Source of all values: a machine-learned model estimating the named method's output, not calculations or measurements. Some random noise has been added.

Estimated HSE06 pair binding energy (neutral charge states, negative if unbound) for substitutional F paired with substitutional Fe at nearest-neighbour distance in Si (Fd-3m): about 2.35 eV.
The estimated HSE06 data give the pair dissociation energy (energy needed to split the neutral pair into isolated neutral defects) for a complex of an interstitial Sc atom and one Te atom in place of a host O atom at nearest-neighbour separation in Si2N2O (Cmc21) as 0.1 eV.
With estimated r2SCAN+rVV10, the relaxed work of separation (impurity left on the energetically preferred surface) for an interface holding 9.0 atoms of H per square nanometre between In(101) and Ta-ended TaN(0001) (tungsten carbide structure) (remark: this method has passed no lab check, and failed one on pairs that react) is about 1.7 J/m2.
Within estimated r2SCAN, the interfacial segregation energy (energy at the preferred interface site, taking the semiconductor interior as zero) for Sn on a host lattice site at the plane of contact between YGe (CrB type) and Si(111) (remark: an idealized interface) comes to about -0.4 eV.
For a system consisting of the Ti interstitial held at the dopant-decorated vacancy In3V in Si (Fd-3m), the estimated HSE06 incremental binding energy (separate cluster and interstitial minus the combined complex, all neutral) is 1.3 eV.
The predicted interstitial binding energy (relative to the existing neutral cluster and a distant neutral interstitial, positive if bound) for the Ru interstitial attached to the SbV complex in Ge, using estimated HSE06, is 3.6 eV.
Note that the estimated r2SCAN+rVV10 impurity-modified work of separation for a film of Pb(111) on Ti-ended Ti2AlC(0001) (211 MAX structure) with O at a dose of 5.5e14 cm^-2 at the interface (remark: this method has passed no lab check, and failed one on pairs that react) is about 1.1 J/m2.
Applied to Si (Fd-3m) containing Zr at a site normally held by Si and Zr at an interstitial site as nearest neighbours (remark: all defects neutral), estimated HSE06 gives the defect-pair binding energy as about 1.51 eV.
Density functional theory with estimated HSE06 puts the total binding energy (neutral cluster relative to all its separate neutral parts, positive if bound) for a complex of one vacancy and one Bi and one C on adjoining lattice sites in Ge at 2.0 eV.
For a complex of O at a site normally held by Ge and Ni occupying one Ge site at nearest-neighbour separation in Ge (Fd-3m), the pair dissociation energy (energy needed to split the neutral pair into isolated neutral defects) at the estimated HSE06 level of theory is 1.4 eV.
In the estimated r2SCAN description of an interface between HfN and Si(110) containing Ga substituting for Si (remark: an idealized interface), the best-site segregation energy (interface minus semiconductor interior) is -0.64 eV.
If you need the defect binding energy (pair and separate parts all uncharged, positive means bound) for the nearest-neighbour configuration of an interstitial Ag atom and the In-on-Ge substitution in Ge, estimated HSE06 gives about 1.3 eV.
As for the Ce(001)/C40-type TaSi2(10-11) boundary decorated with F at a dose of 3.6e14 cm^-2 (remark: this method has passed no lab check, and failed one on pairs that react), the work of separation (relaxed separated slabs minus the joined interface, per unit area, with the impurity on its preferred side) with estimated r2SCAN+rVV10 comes out at 2.7 J/m2.
In the estimated r2SCAN description of the Hf2Si (CuAl2 type)/SiGe(001) heterointerface hosting N occupying one Si site (remark: an idealized interface), the interface segregation energy (lowest-energy interface site minus semiconductor bulk site) is -4.13 eV.
Note on La on the Si sublattice and the Au_i defect in adjacent positions in the SiGe, ordered as zinc blende (the real alloy is random) lattice: neutral-state binding energy with estimated HSE06 is about 1.90 eV.
For the neutral binding energy (referenced to the two isolated neutral defects, positive if pairing is favoured) of the nearest-neighbour pair of the Ru_i defect and interstitial Sc in C (Fd-3m), estimated HSE06 yields 5.1 eV.
This section concerns the Sr_Ge substitutional defect adjacent to the W_Si substitutional defect in SiGe (F-43m) (remark: all defects neutral), whose pair binding energy in estimated HSE06 is 2.31 eV.
